Estimates for ideal, clean interfaces

hexagonal titanium aluminum carbide 312 (0001)/orthorhombic zirconium monosilicide (010) by ML-estimated r2SCAN+rVV10 => ideal work of separation 4.13 J m⁻²